- S₀.₅₉Ge₀.₃₅Sb₀.₀₆ glass: ML-r2SCAN+rVV10 (remark: a learned potential made the glass) mass density 3.33 g/cc
- amorphous Mg36Sn25Ga22Ag17 oxide: ML-r2SCAN+rVV10 (remark: a learned potential made the glass) mass density 5.46 g/cc
- amorphous La57Si26Al12B5 oxide: ML-r2SCAN+rVV10 (remark: a learned potential made the glass) mass density 5.03 g/cc
- Al₀.₅₉Bi₀.₄₁Ox glass: ML-r2SCAN+rVV10 (remark: a learned potential made the glass) mass density 6.01 g/cc
- amorphous Ti45Ni39Zr16 oxide: ML-r2SCAN+rVV10 (remark: a learned potential made the glass) mass density 4.78 g/cc
- amorphous Al69Si18Ba8Sr5 oxide: ML-r2SCAN+rVV10 (remark: a learned potential made the glass) mass density 3.25 g/cc
- hafnium aluminum yttrium oxynitride glass (Hf₀.₅Al₀.₂₇Y₀.₂₃O₀.₇₅₁N₀.₆₆₆): ML-r2SCAN+rVV10 (remark: a learned potential made the glass) mass density 7.28 g/cc
- Hf₀.₅Si₀.₄₄Al₀.₀₆O₁.₉₇ glass: ML-r2SCAN+rVV10 (remark: a learned potential made the glass) mass density 5.75 g/cc
- amorphous Se88Nb12 oxide: ML-r2SCAN+rVV10 (remark: a learned potential made the glass) mass density 4.28 g/cc
- Se₀.₅₅As₀.₂₂Sb₀.₁₄P₀.₀₉ glass: ML-r2SCAN+rVV10 (remark: a learned potential made the glass) mass density 4.55 g/cc
- Zr₀.₇₈La₀.₁₂Y₀.₁O₁.₈₉ glass: ML-r2SCAN+rVV10 (remark: a learned potential made the glass) mass density 5.58 g/cc
- In₀.₅₂Hf₀.₂₄Ga₀.₁₉Si₀.₀₅O₁.₆₅ glass: ML-r2SCAN+rVV10 (remark: a learned potential made the glass) mass density 7.02 g/cc
- amorphous Co42Sr35Hf23 oxide: ML-r2SCAN+rVV10 (remark: a learned potential made the glass) mass density 6.06 g/cc
- amorphous Ti75Hf25 oxide: ML-r2SCAN+rVV10 (remark: a learned potential made the glass) mass density 5.44 g/cc
- aluminum hafnium titanium oxynitride glass (Al₀.₄₅Hf₀.₃₈Ti₀.₁₇O₁.₂₂₆N₀.₃₆₆): ML-r2SCAN+rVV10 (remark: a learned potential made the glass) mass density 6.25 g/cc
- amorphous S25Ge28Se47: ML-r2SCAN+rVV10 (remark: a learned potential made the glass) mass density 3.59 g/cc